These calculated values have been blurred a little, so none is exact.

For Pb in place of Ge or Si at the interface of Si0.5Ge0.5 on Ge(001) (1.55×10¹⁴ per cm²) (remark: the alloy is an ordered stand-in), approximate HSE06 hybrid DFT gives the energy to transfer the dopant from the Si0.5Ge0.5 interior to the interface as about -0.03 eV.
According to approximate PBE0, the complex binding energy ((Li_Al-Mg_Al)[-] from Li_Al[0] + Mg_Al[-], > 0 is attractive) for the Mg_Al-Li_Al associate in w-AlN equals 0.3 eV.
The (4+/5+) defect level above the top of the valence band that approximate PBE0 assigns to the Cl_O-C_O associate in alpha-Al2O3 (remark: C_O–Cl_O(+5) may not be converged; C_O–Cl_O(+4) may not be converged; the host may rearrange around C_O–Cl_O(+4); the host may rearrange around C_O–Cl_O(+5)) is 1.5 eV.
The value we adopt for the approximate HSE06 hybrid DFT complex binding energy (neutral defects, > 0 is attractive) of the Ca_Ga-As_N associate in wurtzite GaN (P63mc, No. 186) (remark: As_N–Ca_Ga can rearrange into a lower defect) is 0.2 eV.
The approximate r²SCAN with HSE06 band edges prediction for the Schottky barrier height for holes of largely disordered Al3Pt/a-ZrO2, with 4.5 O/nm² at the interface (remark: a learned potential made the glass; doubtful) is 4.86 eV.
For the Al0.5625In0.4375P/GaAs heterojunction (substrate: GaAs(110)), the ΔE_v (In0.4375Al0.5625P relative to GaAs) at the approximate HSE06 with spin–orbit coupling level of theory is about -0.7 eV.
When a substitutional Sb impurity (As or P site) at the In0.5Ga0.5P/GaAs(001) interface (1.56×10¹⁴ per cm²) is treated with approximate HSE06 hybrid DFT, the energy to transfer the dopant from the GaAs interior to the interface is about 0.0 eV.
In this work, the (3-/-) defect level below the bottom of the conduction band for the Ta_Hf-La_Hf associate in o-HfO2 (Pca21, No. 29) at the approximate HSE06 hybrid DFT level is 1.26 eV.
With exchange and correlation described by approximate r2SCAN meta-GGA, the lowest energy found relative to the nearest-neighbour configuration for defects 4.78 Å apart in charge state -1 for the V_B-As_B associate in zinc-blende BAs is 1.25 eV.
At the approximate r2SCAN meta-GGA level, the migration energy barrier E_m parallel to the (0 0 1) plane for interstitial Zn diffusion in wurtzite AlN (q=+2) is about 0.97 eV.
Approximate r²SCAN+rVV10 puts the rigid work of separation for the Cu(110)/1L h-BN contact at about 0.76 J/m2.
With approximate HSE06 hybrid DFT, the metastable (3+/4+) defect level below the bottom of the conduction band for the V_Ga-N_O associate in InGaZnO4 (P2/m, No. 10, an ordered alloy) (remark: the host may rearrange around N_O–v_Ga(+4); N_O–v_Ga(+4) may not be converged) is 1.17 eV.
The approximate r2SCAN meta-GGA prediction for the substitutional impurity energy on the nitrogen site in the bulk region of GaN, referenced to the principal interface site of In0.25Ga0.75N on (0001) GaN with C substitution for N at the interface (2.85×10¹⁴ per cm²) is about 0.18 eV.
For reference, the approximate HSE06 hybrid DFT (0/2+) defect level above the top of the valence band for N on O's site next to interstitial H in θ-Al2O3 (C2/m) is about 1.28 eV.
Question: For a VCoSi contact to ZnO(000-1) (remark: this method failed its lab check), what is the Schottky barrier height for holes in approximate r²SCAN with HSE06 band edges? Answer: about 2.01 eV.
For Zn migration by the vacancy mechanism in W (Im-3m, bcc, on W's site, paired with a vacancy of W), the single-vacancy formation energy expected from approximate r2SCAN meta-GGA is about 4.04 eV.
In this work, the ΔE_v (GaS relative to CdCl2) for a vertical CdCl2/GaS heterostructure of monolayers (remark: this method failed a lab check: barrier for holes) at the approximate r²SCAN+rVV10 with HSE06 band edges level is about 1.92 eV.
